compound, symmetry, system, theory, ΔEf [eV]
IrTe₃, Pca2₁, "point defect V_Ir⁰, Ir-rich", ML-DFT (r2SCAN), 1.60
GeSn2S4, C2, "neutral Ge vacancy, Ge-rich", ML-DFT (r2SCAN), 1.88
Mn₂Si, P3̄, "point defect V_Mn⁰, Mn-rich", ML-DFT (r2SCAN), 1.28
Co₂Ga₂Ge, P3̄m1, "point defect V_Ga⁰, Ga-rich", ML-DFT (r2SCAN), 1.73